Estimates from a network trained on simulations for materials that may not exist.

We ran ML-r2SCAN+rVV10 with HSE06 band edges on Hf(0001) on ZnTiO3(0001) and found that its electron barrier is 0.72 eV. When Co(0001) on MgWO4(010) (wolframite structure) is calculated with ML-r2SCAN+rVV10 with HSE06 band edges, the electron barrier is 0.75 eV. We ran ML-r2SCAN+rVV10 with HSE06 band edges on Pt(001) on WO3(001) (monoclinic tungsten trioxide structure) and found that its electron barrier is 0.34 eV. When Nb(110) on PbF2(110) is calculated with ML-r2SCAN+rVV10 with HSE06 band edges, the electron barrier is 2.15 eV. We ran ML-r2SCAN+rVV10 with HSE06 band edges on Sn(100) on Y2O3(110) and found that its electron barrier is 2.09 eV. We ran ML-r2SCAN+rVV10 with HSE06 band edges on Cu3Au(111) on BeO(10−10) (wurtzite structure) and found that its electron barrier is 5.48 eV. We ran ML-r2SCAN+rVV10 with HSE06 band edges on Nb(110) on LaInO3(001) (orthorhombic perovskite structure) and found that its electron barrier is 0.71 eV. When Mo(110) on LaGaO3(120) is calculated with ML-r2SCAN+rVV10 with HSE06 band edges, the electron barrier is 1.95 eV. When Ti(0001) on Sr-ended SrHfO3(101) (orthorhombic perovskite structure) is calculated with ML-r2SCAN+rVV10 with HSE06 band edges, the electron barrier is 1.23 eV. When RuAl(110) on corundum-structured Al2O3(0001) is calculated with ML-r2SCAN+rVV10 with HSE06 band edges, the electron barrier is 5.08 eV. When Al(001) on LaAlO3(11−20) is calculated with ML-r2SCAN+rVV10 with HSE06 band edges, the electron barrier is 1.05 eV. We ran ML-r2SCAN+rVV10 with HSE06 band edges on Sn(100) on 4H-structured SiC(11−20) and found that its electron barrier is 1.50 eV. When RuAl(110) on Sr2TiO4(001) is calculated with ML-r2SCAN+rVV10 with HSE06 band edges, the electron barrier is 0.45 eV. When Be(0001) on Mg2SiO4(100) is calculated with ML-r2SCAN+rVV10 with HSE06 band edges, the electron barrier is 3.82 eV. We ran ML-r2SCAN+rVV10 with HSE06 band edges on Tl(0001) on YF3(001) and found that its electron barrier is 3.84 eV. When TiAl(101) on ScPO4(100) (zircon structure) is calculated with ML-r2SCAN+rVV10 with HSE06 band edges, the electron barrier is 1.76 eV. We ran ML-r2SCAN+rVV10 with HSE06 band edges on Pd(001) on AlN(11−20) and found that its electron barrier is 3.46 eV. When Co(0001) on Ca-ended CaZrO3(010) (orthorhombic perovskite structure) is calculated with ML-r2SCAN+rVV10 with HSE06 band edges, the electron barrier is 1.93 eV. We ran ML-r2SCAN+rVV10 with HSE06 band edges on Sc(0001) on Sn-terminated SrSnO3(010) and found that its electron barrier is -0.03 eV. We ran ML-r2SCAN+rVV10 with HSE06 band edges on Al3Sc(111) on SiO2(0001) (quartz structure) and found that its electron barrier is 2.26 eV. When Tl(0001) on CaF2(111) (fluorite structure) is calculated with ML-r2SCAN+rVV10 with HSE06 band edges, the electron barrier is 3.21 eV. When In(101) on MgF2(110) is calculated with ML-r2SCAN+rVV10 with HSE06 band edges, the electron barrier is 2.33 eV. We ran ML-r2SCAN+rVV10 with HSE06 band edges on CuZn(110) on quartz-structured SiO2(0001) and found that its electron barrier is 2.69 eV. We ran ML-r2SCAN+rVV10 with HSE06 band edges on TiAl(101) on B2O3(01−11) and found that its electron barrier is 3.05 eV.